A fitted model's guesses for possibly hypothetical materials (not first-principles results).

According to ML-HSE06, triclinic C$_{14}$H$_{18}$F$_{2}$N$_{6}$O$_{6}$ (#2) has an estimated energy gap of 4.47 eV.
According to ML-HSE06, monoclinic Sr$_{2}$MgAl$_{2}$Sb$_{4}$ (#12) has an estimated energy gap of 0.19 eV.
According to ML-HSE06, tetragonal Y$_{6}$Zn$_{6}$RuAu (#123) has an estimated energy gap of 0.00 eV.
At the ML model of an optimally tuned hybrid with spin-orbit coupling level, Bi3AlS6 (R3) shows an estimated energy gap of 1.44 eV.
At the ML-HSE06 level, Ba2Sc2NbMoO10 (P-1) shows an estimated energy gap of 1.74 eV.
At the ML-HSE06 level, ZnInSiSeS (P-1) shows an estimated energy gap of 1.33 eV.
At the ML-HSE06 level, orthorhombic K$_{2}$WCOI$_{5}$ (#62) shows an estimated energy gap of 2.46 eV.
According to ML-HSE06, Cs2C2 (Pmna) has an estimated energy gap of 4.39 eV.
According to ML-GW (G0W0@r2SCAN), monoclinic TlZrF$_{5}$ (#14) has an estimated energy gap of 7.58 eV.
At the ML-HSE06 level, monoclinic LiPtRhO$_{4}$ (#11) shows an estimated energy gap of 2.81 eV.
According to ML-HSE06, monoclinic K$_{3}$BSe$_{3}$ (#15) has an estimated energy gap of 3.04 eV.
At the ML-HSE06 level, trigonal Na$_{2}$LiCo$_{3}$F$_{10}$ (#156) shows an estimated energy gap of 2.18 eV.
According to ML-HSE06, CaIn2Se4 (P2/m) has an estimated energy gap of 1.82 eV.
At the ML-HSE06 level, monoclinic Mg$_{2}$CrO$_{5}$ (#12) shows an estimated energy gap of 3.00 eV.
According to ML-DD-r2SCANH with spin-orbit coupling, triclinic Li$_{3}$AsSe$_{2}$S$_{2}$ (#1) has an estimated energy gap of 3.10 eV.
According to ML-HSE06, triclinic BeAl$_{2}$Ge$_{2}$S$_{6}$ (#1) has an estimated energy gap of 2.42 eV.
At the ML-HSE06 level, monoclinic ordered Na$_{0.8}$Li$_{0.2}$Cl (#12) shows an estimated energy gap of 6.84 eV.
At the ML-HSE06 level, orthorhombic Nd$_{5}$BiTe$_{4}$ (#25) (remark: 4f levels left out) shows an estimated energy gap of 0.00 eV.
At the ML-HSE06 level, triclinic Bi$_{8}$W$_{4}$Te$_{2}$O$_{29}$ (#1) shows an estimated energy gap of 2.90 eV.
According to ML-HSE06, orthorhombic ZnIn$_{2}$SnN$_{4}$ (#31) has an estimated energy gap of 1.00 eV.
According to ML-HSE06, tetragonal Sr$_{2}$CoMnO$_{6}$ (#139) has an estimated energy gap of 0.00 eV.
According to ML-HSE06, monoclinic BaInRhSe$_{4}$ (#11) has an estimated energy gap of 1.21 eV.
According to ML-HSE06, orthorhombic V$_{5}$O$_{4}$(BO$_{3}$)$_{2}$ (#18) has an estimated energy gap of 1.39 eV.
According to ML-HSE06, orthorhombic IrSeBr (#62) has an estimated energy gap of 1.84 eV.
According to ML-HSE06, rhombohedral FrTl(SeO$_{4}$)$_{2}$ (#148) has an estimated energy gap of 3.83 eV.
According to ML-HSE06, Y6As2Hf3S (C2/m) has an estimated energy gap of 0.00 eV.
According to ML-HSE06, cubic Sr$_{3}$PbO$_{4}$ (#221) has an estimated energy gap of 2.01 eV.
At the ML-HSE06 level, Ca3B2H2Au2F20 (P1) shows an estimated energy gap of 4.35 eV.
According to an ML model of an optimally tuned hybrid with spin-orbit coupling, tetragonal Sr$_{2}$MnS$_{2}$F$_{2}$ (#115) has an estimated energy gap of 4.53 eV.
According to ML-HSE06, Y10Si2PtS11 (Amm2) has an estimated energy gap of 0.00 eV.
At the ML-HSE06 level, C10F24AlN3 (P-1) shows an estimated energy gap of 6.35 eV.
According to ML-HSE06, trigonal MgICl (#164) has an estimated energy gap of 4.85 eV.